ML estimates for known or invented materials.

Task: estimate the ML-r²SCAN, quasi-harmonic to first order result for cubic GaSc₃C (space group Pm3̄m).
Answer: r2SCAN-calculated average linear thermal expansivity at T = 300 K 8 ×10⁻⁶ K⁻¹

Task: estimate the ML-r²SCAN, quasi-harmonic to first order result for tetragonal MgAcSrAsO₆ (space group P4₂/mmc).
Answer: r2SCAN-calculated average linear thermal expansivity at T = 300 K 10 ×10⁻⁶ K⁻¹

Task: estimate the ML-DFT (r2SCAN) result for orthorhombic MoB (space group Pnma).
Answer: mean linear CTE at 300 K 6 ×10⁻⁶ K⁻¹

Q: What does ML-r²SCAN, quasi-harmonic to first order give for LiSc7B16 (space group P6/mmm)?
A: The r2SCAN-calculated average linear thermal expansivity at T = 300 K is 7 ×10⁻⁶ K⁻¹.

Q: What does ML-DFT (r2SCAN) give for orthorhombic Sr₈AlGe₂₄Pd₇ (space group Amm2)?
A: The mean linear CTE at 300 K is 14 ×10⁻⁶ K⁻¹.

Task: estimate the ML-DFT (r2SCAN) result for monoclinic GaB₇N₈ (space group Cm).
Answer: mean linear CTE at 300 K 2 ×10⁻⁶ K⁻¹

Q: What does ML-r²SCAN+rVV10, quasi-harmonic to first order give for orthorhombic NaN₄ (space group Immm)?
A: The r2SCAN-calculated average linear thermal expansivity at T = 300 K is 39 ×10⁻⁶ K⁻¹.

Task: estimate the ML-r²SCAN, quasi-harmonic to first order result for cubic Co₄₀Ga₂Al₆C₁₃ (space group Fm3̄m).
Answer: r2SCAN-calculated average linear thermal expansivity at T = 300 K 10 ×10⁻⁶ K⁻¹

Q: What does ML-r²SCAN, quasi-harmonic to first order give for NbGaSe4 (space group I41/amd)?
A: The r2SCAN-calculated average linear thermal expansivity at T = 300 K is 11 ×10⁻⁶ K⁻¹.

Q: What does ML-DFT (r2SCAN) give for rhombohedral SnBi₂SrO₆ (space group R3)?
A: The mean linear CTE at 300 K is 9 ×10⁻⁶ K⁻¹.

Q: What does ML-r²SCAN, quasi-harmonic to first order give for tetragonal ZnAg₂GeS₄ (space group I4/mmm)?
A: The r2SCAN-calculated average linear thermal expansivity at T = 300 K is 14 ×10⁻⁶ K⁻¹.

Task: estimate the ML-DFT (r2SCAN) result for YbPtBi (space group Cmmm).
Answer: mean linear CTE at 300 K 14 ×10⁻⁶ K⁻¹

Task: estimate the ML-r²SCAN, quasi-harmonic to first order result for orthorhombic CuTiHfCaLi₄ (space group Amm2).
Answer: r2SCAN-calculated average linear thermal expansivity at T = 300 K 21 ×10⁻⁶ K⁻¹

Q: What does ML-r²SCAN, quasi-harmonic to first order give for rhombohedral Ir₄Y₃ (space group R3̄)?
A: The r2SCAN-calculated average linear thermal expansivity at T = 300 K is 8 ×10⁻⁶ K⁻¹.

Task: estimate the ML-r²SCAN+U result for tetragonal Fe₃Pb₄O₈Cl (space group P4/mbm).
Answer: mean linear CTE at 300 K 11 ×10⁻⁶ K⁻¹

Task: estimate the ML-DFT (r2SCAN) result for tetragonal Ni₄Ta₅P₄ (space group I4/m).
Answer: mean linear CTE at 300 K 8 ×10⁻⁶ K⁻¹

Task: estimate the ML-DFT (r2SCAN) result for Sr3Au4O9 (space group R-3).
Answer: mean linear CTE at 300 K 9 ×10⁻⁶ K⁻¹

Q: What does ML-r²SCAN+rVV10 give for tetragonal HfGd₂CaK₂Te₇ (space group I4̄)?
A: The mean linear CTE at 300 K is 16 ×10⁻⁶ K⁻¹.

Task: estimate the ML-DFT (r2SCAN) result for monoclinic InGa₃As₁₂Pd₁₂ (space group Cm).
Answer: mean linear CTE at 300 K 11 ×10⁻⁶ K⁻¹

Q: What does ML-DFT (r2SCAN) give for CaBe5P4 (space group P21/c)?
A: The mean linear CTE at 300 K is 11 ×10⁻⁶ K⁻¹.

Task: estimate the ML-r²SCAN+rVV10, quasi-harmonic to first order result for monoclinic Ti₆LaC₈ (space group C2/m).
Answer: r2SCAN-calculated average linear thermal expansivity at T = 300 K 6 ×10⁻⁶ K⁻¹

Q: What does ML-r²SCAN+U give for orthorhombic MgBaO₂ (space group Cmcm)?
A: The mean linear CTE at 300 K is 12 ×10⁻⁶ K⁻¹.

Task: estimate the ML-DFT (r2SCAN) result for triclinic Ru₇Ni₄₉Al₃La₆ (space group P1).
Answer: mean linear CTE at 300 K 10 ×10⁻⁶ K⁻¹

Task: estimate the ML-r²SCAN, quasi-harmonic to first order result for orthorhombic NbZr₅O₁₂ (space group Immm).
Answer: r2SCAN-calculated average linear thermal expansivity at T = 300 K 6 ×10⁻⁶ K⁻¹

Q: What does ML-r²SCAN, quasi-harmonic to first order give for monoclinic Au₄Ag₈YbCa₂Ba₃ (space group P2₁/m)?
A: The r2SCAN-calculated average linear thermal expansivity at T = 300 K is 18 ×10⁻⁶ K⁻¹.

Q: What does ML-r²SCAN, quasi-harmonic to first order give for rhombohedral Ba₂SrAs₂O₈ (space group R3̄m)?
A: The r2SCAN-calculated average linear thermal expansivity at T = 300 K is 16 ×10⁻⁶ K⁻¹.

Task: estimate the ML-DFT (r2SCAN) result for tetragonal AuIrMg₂ (space group I4/mmm).
Answer: mean linear CTE at 300 K 13 ×10⁻⁶ K⁻¹

Q: What does ML-r²SCAN+U give for rhombohedral PtMgO₂ (space group R3̄m)?
A: The mean linear CTE at 300 K is 8 ×10⁻⁶ K⁻¹.

Task: estimate the ML-r²SCAN, quasi-harmonic to first order result for hexagonal Y₃Ba₃BO₉ (space group P6₃22).
Answer: r2SCAN-calculated average linear thermal expansivity at T = 300 K 10 ×10⁻⁶ K⁻¹

Task: estimate the ML-r²SCAN, quasi-harmonic to first order result for RbLiTlFeF6 (space group P1).
Answer: r2SCAN-calculated average linear thermal expansivity at T = 300 K 34 ×10⁻⁶ K⁻¹

Q: What does ML-DFT (r2SCAN) give for rhombohedral Ti₂Rb₂K₁₂Se₉S₄ (space group R3̄)?
A: The mean linear CTE at 300 K is 27 ×10⁻⁶ K⁻¹.

Task: estimate the ML-r²SCAN+rVV10, quasi-harmonic to first order result for rhombohedral Ga₆As (space group R3̄m).
Answer: r2SCAN-calculated average linear thermal expansivity at T = 300 K 18 ×10⁻⁶ K⁻¹